Rough figures, taken from calculations and perturbed at random.

[approximate r2SCAN] The pair binding energy (positive means attraction) for As_Si⁺ + Cl_C⁺ → (As_Si–Cl_C)²⁺ for As on Si's site next to Cl on C's site in 4H-SiC (P63mc) is 0.9 eV.
For vacancy-assisted diffusion of substitutional phosphorus on nitrogen sites in gallium nitride (GaN) (q = +1), approximate HSE06 gives the highest saddle-point energy for solute jumps as about 3.5 eV.
With exchange and correlation described by approximate r2SCAN, the 3D migration barrier for interstitial bromine (Br_i) diffusion in SiGe (F-43m, ordered zinc-blende, q = +1) (remark: At the highest saddle the closed shell isn't the lowest electronic state) is about 1.3 eV.
Next is the beryllium–lithium complex (Be_Al–Li_Al) in aluminum nitride (AlN), where approximate r2SCAN puts the (0/-) charge transition level above the VBM at 0.56 eV.
The value we adopt for the approximate HSE06 (3+/2+) charge transition level below the CBM of the carbon–vacancy complex (C_O–v_O) in ferroelectric orthorhombic hafnium oxide is 3.73 eV.
For the silicon–vacancy complex (Si_Hf–v_Hf) in HZO (HfZrO4) (Pc, alloy with ordered site occupancy), the metastable (2-/3-) charge transition level below the CBM expected from approximate HSE06 is 3.7 eV.
Property: E_mig within the (0 0 1) plane; system: interstitial argon (Ar_i) diffusion in InGaAs2 (P-4m2, ordered zinc-blende, q = 0) (remark: In r2SCAN, at the highest saddle, a mostly filled level lies 0.19 eV above the host's conduction edge, so with that method's gap the defect may not hold this charge there); approximate r2SCAN value: about 0.5 eV.
What does approximate r2SCAN give for the interfacial segregation energy (Ge bulk reference) of H in an interfacial interstitial site of the Ge-on-Si(001) heterostructure (1.69·10¹⁴ at./cm²)? -0.2 eV.
Approximate r2SCAN predicts the work per unit area to separate the interface without relaxation for a largely disordered LaMg gate on Al2O3, interfacial oxygen 4.5 nm⁻² (remark: a learned potential made the glass) to be about 2.86 J m-2.
Density functional theory with approximate HSE06 puts the energy barrier for migration along [0 1 0] for interstitial nitrogen (N_i) diffusion in IGZO (InGaZnO4) (P2/m, ordered crystalline, q = -1) at 1.45 eV.
The approximate HSE06 prediction for the metastable (2+/+) charge transition level below the CBM of the bismuth–phosphorus complex (Bi_Ge–P_Ge) in germanium (Ge) is 0.11 eV.
